- SrAl4O7 (strontium dialuminate) (space group P63/m), pair of Sr_Al and Al_Sr antisite defects, charge: 0: ML-r2SCAN meta-GGA defect formation energy E_form of a closely spaced antisite pair 5.79 eV
- amorphous ZrO2–OsTa interface: ML-r2SCAN meta-GGA (remark: a learned potential made the glass) work of separation W_sep without relaxation 3.67 J/m2
- Li2PbF6 (lithium hexafluoroplumbate) (space group P-31m): ML-PBE0 static dielectric constant ε0 7.8
- amorphous Sn64Co17Bi11Zn8 oxide: ML-r2SCAN+rVV10 (remark: a learned potential made the glass) modulus of elasticity in tension 112 GPa
- amorphous Ta0.5Si0.39Al0.11O1.214N0.654: an ML model of a learned potential density (d) 5.47 g/cc
- BePo (space group P63mc), (0001) surface, from the bulk band edges: ML-HSE06 hybrid DFT E_vac − E_VBM 4.88 eV
- Lu2Si2O7 (space group P43212): ML-r2SCAN meta-GGA static dielectric constant ε0 9.6
- amorphous Si4As22Te74 (at.%): ML-r2SCAN+D3 (remark: a learned potential made the glass) formation energy per atom 0.12 eV/atom
- mercury zinc sulfide (HgZnS2) (space group Pmc21), (010) slab, from the bulk band edges: ML-r2SCAN meta-GGA E_vac − E_VBM 5.95 eV
- P63/mmc Ru(10-10) on Fm-3m SrO(100): ML-r2SCAN+rVV10 (remark: this method failed a lab check) work of separation 1.23 J/m2
- fcc Al(110)/tetragonal LaOF(100) stack, fit 4: ML-r2SCAN+rVV10 (remark: this method failed a lab check) work of separation 1.15 J/m2
- amorphous (TiO2)0.724(Ta2O5)0.227(PbO)0.049: ML-r2SCAN+rVV10 (remark: a learned potential made the glass) modulus of elasticity in tension 101 GPa